Machine-learning estimates for materials that may not exist (not calculations).

face-centered cubic Au (110) contact to cubic Cu3TaSe4 (100) by ML-r²SCAN+rVV10 with HSE06 band edges (remark: this method failed a lab check) => barrier height ΦBn 1.02 eV
CsCaSeO3F (space group P-1, no. 2) by ML-HSE06 => ε∞ 2.52
TiK2Cl4F (space group P4/mmm, no. 123) by ML-PBEsol+U => static relative permittivity 8.6
Sn3PtMn2Sc3 (space group Amm2, no. 38) by ML-r2SCAN => bulk modulus 90 GPa
VSe2/1L SnS junction by ML-r²SCAN+rVV10 => unrelaxed work of separation W_sep 0.37 J m-2
Gd3BiO4Br4 (space group Amm2, no. 38) by ML-r²SCAN+rVV10 => hole mass 2.10 m₀
A15 tantalum metal, dilute Se dopant by ML-r2SCAN => E_sol relative to the pure solute element -0.17 eV
amorphous 43.8SnO2-31.2ZnO-15In2O3-10Al2O3 (mol%) by ML-r²SCAN+rVV10 (remark: a learned potential made the glass) => E-modulus 118 GPa